Estimates for ideal, clean interfaces

ML-estimated r2SCAN+rVV10 run on D88 Ti5Si3(10-10) with a cubic SrMg(100) overlayer finished: work of separation = 2.26 J/m²
ML-estimated r2SCAN+rVV10 run on tetragonal TiH2(101) with a tetragonal NbPd3(001) overlayer finished: work of separation = 3.19 J/m²
ML-estimated r2SCAN+rVV10 run on rhombohedral MgTiO3(0001) with a hexagonal LiPd(0001) overlayer (remark: this method failed a lab check: work of separation) finished: work of separation = 2.23 J/m²
ML-estimated r2SCAN+rVV10 run on Im-3m Cs(110) on P42/mnm TiO2(110) (remark: this method failed a lab check: work of separation) finished: work of separation = 1.05 J/m²
ML-estimated r2SCAN+rVV10 run on P63/mmc V2AlC(0001) on I4/mmm MoSi2(110) finished: work of separation = 5.13 J/m²
ML-estimated r2SCAN+rVV10 run on orthorhombic TlF(100) with a C49 ZrSi2(010) overlayer (remark: this method failed a lab check: work of separation) finished: work of separation = 1.44 J/m²
ML-estimated r2SCAN+rVV10 run on monoclinic Zn2V2O7(110) with a fcc Rh(110) overlayer (remark: this method failed a lab check: work of separation) finished: work of separation = 1.53 J/m²
ML-estimated r2SCAN+rVV10 run on cubic SrTiO3(100) with a marcasite-type NiSb2(010) overlayer (remark: this method failed a lab check: work of separation) finished: work of separation = 0.7 J/m²